Calculated results with some random noise added

At the approximate DFT-HSE06 level, the Ca$_\text{Hf}$–Ca$_\text{Hf}$ complex in baddeleyite-type hafnium(IV) oxide (remark: the host may rearrange around Ca_Hf–Ca_Hf(-2); the host may rearrange around Ca_Hf(0)) shows an E$_{bind}$ (> 0 is attractive) for (Ca$_\text{Hf}$–Ca$_\text{Hf}$)$^{-2}$ from Ca$_\text{Hf}^{-2}$ + Ca$_\text{Hf}^{0}$ of 1.26 eV.